Estimates for ideal, clean interfaces

## CsCl-type PrHg(110)/cubic Gd₂O₃(110)
estimated r2SCAN+rVV10 results
remark: this method failed a lab check: work of separation
interface separation energy: 1.8 J m-2

## P-6m2 TaN(10-10) on Imma BaPbO3(121)
estimated r2SCAN+rVV10 results
remark: this method failed a lab check: work of separation
interface separation energy: 2.2 J m-2

## trigonal Ta₂C(0001)/hexagonal TaB₂(10-11)
estimated r2SCAN+rVV10 results
interface separation energy: 4.9 J m-2

## cubic YPd₃(100)/hexagonal VP(10-10)
estimated r2SCAN+rVV10 results
interface separation energy: 3.1 J m-2